Surrogate-model predictions

surrogate r²SCAN+rVV10 run on orthorhombic BaAg2(011) on a H-phase Ti2AlN(0001) substrate finished: ideal work of separation (W_sep) = 2.17 J/m^2